Learned estimates of DFT results (not simulated directly).

| Compound | Space group | System | Functional | Result |
|---|---|---|---|---|
| tetragonal Hf24Nb4GaGe16N2 | I-4m2 | (116) surface plane | an ML model of the study of adsorption in HSE06+D4 (starting from r2SCAN's structures) | oxygen adsorption energy E_ads at the HSE06-D4 level -3.15 eV |
| monoclinic Li2ZnSnTe2Se2 | C2 | (100) surface plane | ML-r2SCAN meta-GGA | CH3 adsorption energy (r2SCAN) 1.25 eV |
| orthorhombic intermetallic GdCuZn2 | Pnma | (001) surface plane | an ML model of the study of adsorption in HSE06 (starting from r2SCAN+rVV10's structures) | ΔE_O* (HSE06) -2.15 eV |
| monoclinic barium magnesium manganese fluoride (Ba2Mg2MnF10) | C2/m | (101) surface plane | ML-r2SCAN meta-GGA | H2O adsorption energy (r2SCAN) -0.95 eV |
| La2Ru3Ge | R-3m | (0001) surface | ML-r2SCAN meta-GGA | E_ads(H) from r2SCAN -0.84 eV |
| trigonal intermetallic Ir6ZnAl5 | P-3m1 | (11-20) surface plane | ML-r2SCAN meta-GGA | HCOO adsorption energy (r2SCAN) -2.09 eV |
| Rh2W3O12 | Cmm2 | (100) surface | ML-RPBE | adsorption energy of atomic sulfur at the GGA-RPBE level -0.09 eV |
| tetragonal yttrium nickel gold antimonide (Y4Ni2AuSb8) | P-4m2 | (001) surface plane | ML-RPBE | adsorption energy of atomic oxygen at the GGA-RPBE level -0.55 eV |
| PrFeGe2 | P-1 | (201) surface | ML-RPBE | adsorption energy of atomic oxygen at the GGA-RPBE level -0.65 eV |
| orthorhombic cesium oxide (CsO8) | Cmmm | (010) surface plane | an ML model of the study of adsorption in HSE06 (starting from r2SCAN's structures) | ΔE_O* (HSE06) 2.91 eV |
| trigonal Sr2SnSbIrRh | P-31c | (10-11) surface plane | ML-RPBE | adsorption energy of atomic sulfur at the GGA-RPBE level -1.90 eV |
| hexagonal calcium copper arsenide (CaCuAs) | P6_3/mmc | (20-23) surface plane | an ML model of the study of adsorption in HSE06 (starting from r2SCAN's structures) | ΔE_O* (HSE06) -0.21 eV |